Rough figures, taken from calculations and perturbed at random

β-Si3N4, first-neighbour pair formed by substitutional Si on the N site and Si on the N sublattice by approximate HSE06 → binding energy (attraction positive) for Si_N(-1) + Si_N(+1) → Si_N–Si_N(0) 3.37 eV
4H-SiC, Mg on Si's site next to P on Si's site by approximate HSE06 → binding energy (attraction positive) for Mg_Si(0) + P_Si(+1) → Mg_Si–P_Si(+1) 0.17 eV
low quartz (SiO2), substitutional Sn on the Si site adjacent to one P atom in place of a host Si atom by approximate HSE06 → binding energy (positive if they attract) (P_Si(+1) + Sn_Si(0) → P_Si–Sn_Si(+1)) 0.46 eV
monoclinic HfO2, complex of a S atom occupying an O site and a H atom at an interstitial site by approximate HSE06 (remark: S_O–H_i(+7) is lower with its parts further apart; S_O–H_i(+7) may not be converged; S_O(+8) may not be converged; a level of S_O–H_i may be missing) → binding energy (Fermi level at the host's own trapped hole's level) -1.12 eV